Surrogate-model predictions

## monoclinic HfO2 in P21/c, Lu_Hf-Sn_Hf
surrogate HSE results
pair binding energy (neutral defects, positive means attraction): 0.15 eV